Approximate values from a learned model for real and hypothetical materials

film of rhombohedral CaCN2(01-12) on cubic GaAs(100) | ML-r2SCAN+rVV10 with HSE06 band edges | valence offset (film less substrate): -2.24 eV
film of antifluorite Li2O(111) on tetragonal MgSiAs2(001) | ML-r2SCAN+rVV10 with HSE06 band edges | valence offset (film less substrate): -1.12 eV
film of monoclinic V2O5(001) on skutterudite IrSb3(110) | ML-r2SCAN+rVV10 with HSE06 band edges | valence offset (film less substrate): -2.56 eV
film of cubic RuSi(100) on orthorhombic CoAsS(120) | ML-r2SCAN+rVV10 with HSE06 band edges | valence offset (film less substrate): 0.69 eV
film of cubic LiCl(100) on rhombohedral RbNdS2(0001), lattice match 2 | ML-r2SCAN+rVV10 with HSE06 band edges (remark: 4f levels left out) | valence offset (film less substrate): -5.37 eV
film of tetragonal SrS2(112) on cubic Ca3SnO(100) | ML-r2SCAN+rVV10 with HSE06 band edges | valence offset (film less substrate): -2.20 eV
film of cuprite Cu2O(111) on trigonal HfSe2(0001) | ML-r2SCAN+rVV10 with HSE06 band edges | valence offset (film less substrate): 0.03 eV
film of SiO2(101) [P4_12_12] on tetragonal CaMoO4(101) | ML-r2SCAN+rVV10 with HSE06 band edges | valence offset (film less substrate): -0.64 eV
film of orthorhombic LaAsTe(001) on rhombohedral Ga2O3(0001) | ML-r2SCAN+rVV10 with HSE06 band edges | valence offset (film less substrate): 4.00 eV
film of pyrochlore Ca2Ta2O7(100) on CsCl-type TlCl(100) | ML-r2SCAN+rVV10 with HSE06 band edges | valence offset (film less substrate): -0.16 eV
I-42d ZnGeAs2(110) on I-4 BAsO4(100) | ML-r2SCAN+rVV10 with HSE06 band edges | valence offset (film less substrate): 5.61 eV
film of tetragonal La2Pd2O5(110) on tetragonal BaS3(001) | ML-r2SCAN+rVV10 with HSE06 band edges | valence offset (film less substrate): 0.46 eV
film of rhombohedral TlBiS2(10-14) on tetragonal AlInAs2(112) [zincblende (110)] | ML-r2SCAN+rVV10 with HSE06 band edges | valence offset (film less substrate): -0.18 eV
film of orthorhombic MgB7(001) on orthorhombic Au2O3(010) | ML-r2SCAN+rVV10 with HSE06 band edges | valence offset (film less substrate): 0.48 eV
film of hexagonal SrIn2P2(0001) on trigonal CaCd2Sb2(0001) | ML-r2SCAN+rVV10 with HSE06 band edges | valence offset (film less substrate): 0.00 eV
film of monoclinic ZrSe3(001) on β-TeO3(01-12) | ML-r2SCAN+rVV10 with HSE06 band edges | valence offset (film less substrate): 2.71 eV